* GaNi2 [Fd-3m]: ML-r2SCAN, quasi-harmonic to first order αV/3 at 300 K (r2SCAN) 13 ppm/°C